ML-GW (G0W0 from r²SCAN) predicts that orthorhombic Li₂MnI₄ in No. 65 has a predicted bandgap energy of 4.52 eV.